These calculated values have been blurred a little, so none is exact

A defect pair of a nitrogen monovacancy and a substitutional silicon impurity at the aluminum site in 2H-AlN was studied in approximate HSE06 hybrid DFT (remark: Si_Al–v_N(+4) may not be converged), where its Eb (positive = bound) for Si_{Al}⁺ + V_{N}³⁺ → (Si_{Al}-V_{N})⁴⁺ equals -1.44 eV.
Within approximate HSE06 hybrid DFT, a defect pair of a substitutional nitrogen impurity at the oxygen site and a substitutional hafnium impurity at the indium site in bixbyite In₂O₃ (space group Ia-3, #206) is found to have an Eb (positive = bound) for Hf_{In}⁺ + N_{O}⁰ → (Hf_{In}-N_{O})⁺ of 0.1 eV.
Within approximate HSE06 hybrid DFT, a defect pair of a substitutional manganese impurity at the gallium site and a substitutional arsenic impurity at the nitrogen site in wurtzite GaN (space group P6₃mc, #186) is found to have an Eb (positive = bound) for As_{N}⁰ + Mn_{Ga}⁺ → (As_{N}-Mn_{Ga})⁺ of 0.95 eV.
A defect pair of a carbon monovacancy and a substitutional magnesium impurity at the silicon site in 4H-CSi was studied in approximate HSE06 hybrid DFT (remark: at or just beyond a band edge in HSE06), where its (2+/+) level's depth below the conduction band minimum equals 2.98 eV.
A defect pair of a substitutional silicon impurity at the hafnium site and a substitutional silicon impurity at the hafnium site in orthorhombic HfO₂ (space group Pca2₁, #29) was studied in approximate HSE06 hybrid DFT (remark: the host may rearrange around Si_Hf–Si_Hf(+2)), where its (2+/+) level relative to the valence band maximum equals 0.8 eV.
Within approximate HSE06 hybrid DFT, Hf on Si's site next to a vacancy of Si in alpha-quartz SiO2 (space group P3221) (remark: the host may rearrange around Hf_Si–v_Si(-1); Hf_Si–v_Si(-4) can rearrange into a lower defect; Hf_Si–v_Si(-4) has rearranged away from the named sites; Hf_Si–v_Si(-4) may not be converged; Hf_Si–v_Si can rearrange into a lower defect) is found to have a (−/4−) level relative to the valence band maximum of 5.51 eV.
Within approximate HSE06 hybrid DFT, a defect pair of a substitutional zinc impurity at the aluminum site and a substitutional lanthanum impurity at the aluminum site in sapphire (Al₂O₃) is found to have an Eb (positive = bound) for La_{Al}⁰ + Zn_{Al}⁰ → (La_{Al}-Zn_{Al})⁰ of 0.8 eV.
A defect pair of an oxygen monovacancy and a substitutional nitrogen impurity at the oxygen site in cubic O₃Y₂ (space group Ia-3, #206) was studied in approximate HSE06 hybrid DFT (remark: N_O–v_O(+6) has rearranged away from the named sites; N_O–v_O(+6) may not be converged; N_O–v_O(+5) may not be converged), where its (6+/5+) level's depth below the conduction band minimum equals 5.2 eV.
Within approximate r2SCAN meta-GGA, Br migration by the interstitial mechanism in SrTiO3 (space group I4/mcm) (tetragonal, charge +1) (remark: The lowest form's or the saddle's largest moves, in the smaller cell and then in HSE06, add up to over 0.8 Å, so HSE06's value is less sure) is found to have an energy barrier for three-dimensional migration of 1.58 eV.
Within approximate HSE06 hybrid DFT, diffusion of interstitial cobalt in bixbyite O₃Sc₂ (charge state +1, unpaired electrons: 2) is found to have an energy barrier for three-dimensional migration of 1.76 eV.
A defect pair of a substitutional tantalum impurity at the hafnium site and a substitutional aluminum impurity at the zirconium site in monoclinic HfO₄Zr (space group Pc, #7) (atomically ordered alloy) was studied in approximate HSE06 hybrid DFT (remark: some electrons of Al_Zr–Ta_Hf(-3) may be the host's own), where its Eb (positive = bound) for Al_{Zr}⁻ + Ta_{Hf}²⁻ → (Al_{Zr}-Ta_{Hf})³⁻ equals -0.41 eV.
Within approximate HSE06 hybrid DFT, diffusion of interstitial calcium in ordered zinc-blende As₂GaIn (charge state +2) is found to have a migration energy in the (0 0 1) plane of 1.21 eV.
A substitutional yttrium impurity at the germanium site in α-quartz GeO₂ (space group P3₁21, #152) was studied in approximate HSE06 hybrid DFT (remark: Y_Ge can rearrange into a lower defect; the host may rearrange around Y_Ge(+1); the host may rearrange around Y_Ge(+2); a lower state of Y_Ge(+2) may be missing), where its (2+/+) level relative to the valence band maximum equals 0.29 eV.
Within approximate HSE06 hybrid DFT, a defect pair of a nickel interstitial and a substitutional gallium atom in diamond cubic Si (space group Fd-3m, #227) is found to have a (0/−) level relative to the valence band maximum of 0.78 eV.
Diffusion of interstitial platinum in zinc-blende AsGa (charge state 0) was studied in approximate r2SCAN meta-GGA, where its energy barrier for three-dimensional migration equals 1.04 eV.
A defect pair of an indium monovacancy and a substitutional aluminum impurity at the gallium site in monoclinic GaInO₄Zn (space group P2/m, #10) (atomically ordered alloy) was studied in approximate HSE06 hybrid DFT (remark: the host may rearrange around Al_Ga–v_In(0); Al_Ga–v_In(-2) can rearrange into a lower defect; Al_Ga–v_In can rearrange into a lower defect), where its (0/2−) level relative to the valence band maximum equals 1.14 eV.
Within approximate HSE06 hybrid DFT, a defect pair of a substitutional titanium impurity at the hafnium site and antisite silicon on the hafnium sublattice in tetragonal HfO₄Si (space group I4₁/amd, #141) is found to have a (2−/3−) level relative to the valence band maximum of 5.42 eV.
P migration by the vacancy mechanism in Ge (space group Fd-3m) (diamond-cubic, on Ge's site, paired with a vacancy of Ge, charge -2, unpaired electrons: 1) was studied in approximate r2SCAN meta-GGA (remark: At the lowest form or the saddle a carrier is only weakly bound, and spreads over much of the supercell), where its energy barrier for three-dimensional migration equals 1.25 eV.
Within approximate HSE06 hybrid DFT, F on O's site next to N on O's site in hexagonal La2O3 (space group P-3m1) is found to have a (0/2−) level relative to the valence band maximum of 5.1 eV.
Diffusion of interstitial zinc in cuprite Cu₂O (charge state +2) was studied in approximate r2SCAN meta-GGA (remark: In r2SCAN a form with the displaced host atom further from the guest, or the host further rearranged, lies up to 0.1 eV below the lowest compact form; The lowest form's or the saddle's largest moves, in the smaller cell and then in HSE06, add up to over 0.8 Å, so HSE06's value is less sure), where its energy barrier for three-dimensional migration equals 0.6 eV.
A defect pair of a hydrogen interstitial and a zinc monovacancy in zinc-blende SeZn was studied in approximate HSE06 hybrid DFT, where its Eb (positive = bound) for V_{Zn}²⁻ + Hᵢ⁺ → (V_{Zn}-Hᵢ)⁻ equals 1.86 eV.
A defect pair of a substitutional carbon impurity at the arsenic site and antisite arsenic on the boron sublattice in cubic AsB (space group F-43m, #216) was studied in approximate HSE06 hybrid DFT (remark: As_B–C_As can rearrange into a lower defect), where its Eb (positive = bound) for As_{B}⁰ + C_{As}⁻ → (As_{B}-C_{As})⁻ equals 1.11 eV.
Within approximate HSE06 hybrid DFT, a defect pair of a substitutional yttrium impurity at the zirconium site and a substitutional niobium impurity at the zirconium site in m-O₂Zr is found to have an Eb (positive = bound) for Nb_{Zr}⁰ + Y_{Zr}⁻ → (Nb_{Zr}-Y_{Zr})⁻ of 0.14 eV.
A defect pair of a substitutional sodium impurity at the tin site and a substitutional indium impurity at the tin site in α-OSn was studied in approximate HSE06 hybrid DFT, where its Eb (positive = bound) for neutral pair from neutral constituents equals 0.47 eV.